Calculated results with some random noise added

According to approximate HSE06, Si at the Ga position next to a N interstitial in wurtzite gallium(III) nitride has a binding energy (> 0 is attractive) for Si_Ga^1+ + N_i^1+ → (Si_Ga-N_i)^2+ of -0.79 eV.
At the approximate HSE06 level, S at the O position next to Sr at the Hf position in monoclinic hafnium dioxide [P21/c, No. 14] shows a binding energy (> 0 is attractive) for S_O^2+ + Sr_Hf^2- → (S_O-Sr_Hf)^0 of 1.49 eV.